| compound | symmetry | case | functional | remark | (0/+1) level relative to the valence band maximum [eV] |
|---|---|---|---|---|---|
| LuTaO₄ (lutetium tantalate) | P2/c | I_{O} | ML-r2SCAN with HSE06 band edges | further charges may be stable | 4.6 |
| YSc₃Se₆ | P2₁/m | Ti_{Sc} | ML-HSE06 | further charges may be stable | 0.6 |
| orthorhombic inverse perovskite Ca₃GeO | Pnma | Mn_{Ca} | ML-r2SCAN+rVV10 with HSE06 band edges | further charges may be stable | 0.0 |
| Sb₄O₅Br₂ | P2₁/c | Hᵢ | ML-r2SCAN with HSE06 band edges | further charges may be stable | 2.5 |
| Li₄P₂S₆ (lithium hexathiohypodiphosphate) | P3̄m1 | Cl_{S} | ML-r2SCAN with HSE06 band edges | further charges may be stable | 1.8 |
| CuAlSn2P4 | I-4 | P vacancy | ML-HSE06 | further charges may be stable | 0.4 |
| NiAu₂O₄ | I4₁/a | Auᵢ | ML-HSE06 | further charges may be stable | 2.2 |
| ScVO4 | Cmcm | Cl on O's site | ML-HSE06 | further charges may be stable | 3.0 |
| LaP2O2N3 | P21/c | La on N's site | ML-r2SCAN with HSE06 band edges | further charges may be stable | 2.9 |
| Cs3ErTe3 | C2/m | Cs on Er's site | ML-DD-RSH-CAM | further charges may be stable; 4f levels left out | 1.1 |
| Al2O3 | R-3c | Os on Al's site | ML-HSE06 | further charges may be stable | 3.4 |
| ZnAl₂S₄ (zinc thioaluminate) | Fd3̄m | Ir_{Al} | ML-r2SCAN with HSE06 band edges | further charges may be stable | 1.2 |